Output of a DFT surrogate for materials that may not exist.

| Compound | Space group | Case | Functional | Defect formation enthalpy ΔHf [eV] |
|---|---|---|---|---|
| calcium tin oxide (Ca16Sn15O48) | P-1 | Vac_{O}^× defect, O-rich limit | ML-r2SCAN | 0.84 |
| Zn2GaAsS2 | Cmc21 | neutral S vacancy, S-rich | ML-r2SCAN+rVV10 | 3.78 |
| AgGeSbSe3 | P31 | Vac_{Se}^× defect, Se-rich limit | ML-r2SCAN | 1.50 |
| yttrium gallium antimonide (YGaSb2) | P6/mmm | Vac_{Ga}^× defect, Ga-rich limit | ML-r2SCAN+rVV10 | 0.90 |
| Ba3CaIr2O9 | C2/c | neutral O vacancy, O-rich | ML-r2SCAN | 2.89 |
| iron ruthenium silicide (FeRuSi) | P2/m | Vac_{Ru}^× defect, Ru-rich limit | ML-r2SCAN+rVV10 | 1.36 |
| Zn3MnVN4 | P2 | neutral N vacancy, N-rich | ML-r2SCAN | 1.70 |
| ZrOTe | P4/nmm | Vac_{O}^× defect, O-rich limit | ML-r2SCAN | 5.94 |